Estimated by a model fitted to DFT

Task: estimate the ML-predicted HSE06 result for a Li atom occupying a Hf lattice site adjacent to a Si atom occupying a Hf lattice site in monoclinic HfO₂.
Answer: binding energy Eb (Li_Hf³⁻ + Si_Hf⁻ → (Li_Hf–Si_Hf)⁴⁻, positive means attraction) 0.31 eV

Q: What does estimated HSE06 give for the Be interstitial adjacent to the C interstitial in wurtzite OZn?
A: The binding energy Eb (Beᵢ²⁺ + Cᵢ⁰ → (Beᵢ–Cᵢ)²⁺, positive means attraction) is 0.7 eV.

Q: What does ML-estimated HSE06 give for Sn on Si's site next to interstitial C in beta-Si3N4 (space group P63/m)?
A: The binding energy Eb (Sn_Si⁰ + Cᵢ²⁺ → (Sn_Si–Cᵢ)²⁺, positive means attraction) is 0.37 eV.

Task: estimate the ML-estimated HSE06 result for a Ge atom occupying a Mo lattice site adjacent to a W atom occupying a Mo lattice site in molybdenite (MoS₂) (space group P6₃/mmc).
Answer: binding energy Eb (Ge_Mo²⁻ + W_Mo⁰ → (Ge_Mo–W_Mo)²⁻, positive means attraction) -0.18 eV